| crystal | space group | theory | conduction spin splitting [meV] |
|---|---|---|---|
| cesium rubidium iodide (CsRbI₂) | P4/mmm | ML-r²SCAN + SOC | 0.0 |
| strontium copper lutetium telluride (SrCuLuTe₃) | Cmcm | ML-r²SCAN + SOC | 0.0 |
| Na₂PSSe₂ | C2/m | ML-r²SCAN + SOC | 0.0 |
| erbium platinum chloride (Er₆PtCl₁₀) | P1̄ | ML-r²SCAN + SOC | 0.0 |